Machine-learned estimates follow: all values approximate what the named method would give, and none is a calculation or measurement. Some random noise has been added.

In the case of an overlayer of Rh (111) on LaPO₄ (010) with 1/2 ML of manganese at the buried interface (remark: not checked against measurements), the impurity-modified work of separation from estimated r2SCAN meta-GGA is 0.6 J/m^2.
In the estimated r2SCAN meta-GGA description of a single fluorine interstitial where Hf₅Ge₃ meets SiGe (100) (remark: an idealized interface), the best-site segregation energy (interface minus semiconductor interior) is about -1.37 eV.
Estimated r2SCAN meta-GGA predicts the relaxed adhesion energy (work per area to split the interface, minimized over which surface keeps the impurity) for Cu₃Au (111) in contact with CaF₂ (111) across an interface containing 10.1 zirconium atoms per square nanometre (remark: not checked against measurements) to be about 1.1 J/m^2.
Property: segregation energy; system: the Pd_i defect sitting between the a-Dy₂O₃ film and the SiGe (100) surface (remark: an idealized interface; a learned potential made the glass); estimated r2SCAN meta-GGA value: about -0.9 eV.
Applied to the In(Ge)-Br(Si) complex in zinc-blende SiGe (F4̄3m, ordered alloy), estimated HSE06 hybrid DFT gives the Eb for neutral pair from neutral constituents (energy cost of separating the pair) as 2.19 eV.
Applied to the (Au(Ge)–Bi(O)) defect complex in α-quartz germania, estimated HSE06 hybrid DFT gives the pairing energy (isolated defects minus complex) for neutral pair from neutral constituents as 4.69 eV.
The estimated r2SCAN meta-GGA data give the relaxed separation work for Nb-terminated NbB₂ (0001) coated with Sb (0001), with 2.8 atoms of oxygen per square nanometre at the boundary (remark: not checked against measurements) as 1.1 J/m^2.
The value we adopt for the estimated r2SCAN meta-GGA segregation energy (final minus initial energy as the dopant leaves the semiconductor interior for the best interface site) of a substitutional selenium atom at the buried interface of Hf₄CuSi₄ (relaxed from COD 7213544)-covered Si (110) (remark: an idealized interface) is -3.45 eV.
We consider W (110) on Al₂SiO₅ (001) with 9.8 atoms/nm² of hydrogen where the two meet (remark: not checked against measurements), for which the estimated r2SCAN meta-GGA work of separation after relaxation is about 0.56 J/m^2.
Going by estimated r2SCAN meta-GGA, the energy of segregation (dopant at the optimal interface site minus dopant in the semiconductor) for substitutional silicon at the interface of Ge (111) with an overlayer of Zr₂Si (relaxed from COD 2310931) (remark: an idealized interface) should be -0.02 eV.
Q: What is the estimated r2SCAN+rVV10 impurity-modified work of separation for the Nb (110)/TiO2-terminated BaTiO₃ (001) interface after the addition of 8.4 zirconium atoms per square nanometre (remark: this method failed a lab check: a work of adhesion's change between two substrates)? A: 3.0 J/m^2.
The entry for a complex of phosphorus at the gallium position and silicon at the nitrogen position (PGa–SiN) in alpha-GaN records the estimated HSE06 hybrid DFT binding energy (positive if they attract) (between neutral defects) as 3.2 eV.
When an overlayer of Ir (111) on Ta₂O₅ (110) with 8.2 atoms/nm² of oxygen at the buried interface (remark: this method failed a lab check: a work of adhesion's change between two substrates) is treated with estimated r2SCAN+rVV10, the relaxed separation energy per unit area is 0.68 J/m^2.
The estimated HSE06 hybrid DFT binding energy (positive if they attract) (between neutral defects) for Ta on In's site next to vanadium on In's site in CuAu-I ordered InGaAs2 (P-4m2, an ordered alloy) is about 0.38 eV.
Estimated HSE06 hybrid DFT puts the association energy (> 0 is attractive) for neutral pair from neutral constituents for a cobalt–nitrogen defect pair (Co_{i}–N_{i}) in gallium antimonide at 1.68 eV.
Within the estimated r2SCAN meta-GGA approximation, the interface segregation energy (lowest-energy interface site minus semiconductor bulk site) for substitutional silicon in the interfacial region of Lu₅Si₃/Ge (100) (remark: an idealized interface) takes the value about -0.1 eV.
